Machine-learning estimates, not calculations

Crystal; Space group; System; Method; Result
α-quartz SiO2; -; 1NN complex of Y on the Si sublattice with B on the Si sublattice; ML-HSE06; binding energy with the Fermi level at the conduction band's bottom -0.58 eV
zinc-blende GaAs; -; nearest-neighbour pair of the Cu_Ga substitutional defect and interstitial F; ML-estimated HSE06; binding energy with pair and constituents neutral 0.73 eV
monoclinic HfO2; -; nearest-neighbour pair of a single C atom replacing O and substitutional W on the Hf site; estimated HSE06; defect-pair binding energy for C_O(+6) + W_Hf(+2) → C_O–W_Hf(+8) -2.31 eV
HfZrO4; Pc; Y substituting for Zr with substitutional Li on the Hf site as its nearest neighbour, an ordered alloy; estimated HSE06; binding energy (positive if they attract) (Li_Hf(+1) + Y_Zr(-1) → Li_Hf–Y_Zr(0)) 1.14 eV
wurtzite GaN; -; Be at an interstitial site and an empty Ga lattice site side by side; ML-HSE06; fixed-charge binding energy (q = +2) 2.1 eV
2H-WSe2; P63/mmc; O_Se-Cr_i pair; ML-predicted HSE06; complex binding energy for total charge +1 0.11 eV
SiGe, ordered as zinc blende (the real alloy is random); -; B on Ge's site next to interstitial Fe; ML-predicted HSE06; binding energy (positive if they attract) (B_Ge(-1) + Fe_i(0) → B_Ge–Fe_i(-1)) 0.11 eV
zinc-blende ZnTe; -; F_Te-Y_Zn pair; ML-estimated HSE06; binding energy of the neutral pair 2.15 eV
wurtzite AlN; -; substitutional Be on the Al sublattice paired with Fe on the Al site; ML-predicted HSE06; binding energy, neutral complex from neutral partners 0.29 eV
wurtzite ZnO; P63mc; nearest-neighbour pair of one Re atom in place of a host Zn atom and Mg occupying one Zn site; estimated HSE06; binding energy of the +3 complex -0.07 eV
monoclinic ZrO2; -; V_Zr-N_i pair; surrogate HSE06; charge-conserving binding energy for v_Zr(-4) + N_i(+1) → v_Zr–N_i(-3) 2.93 eV
4H-SiC; -; Pt on C's site next to interstitial O; ML-predicted HSE06; binding energy (positive if they attract) (between neutral defects) 1.5 eV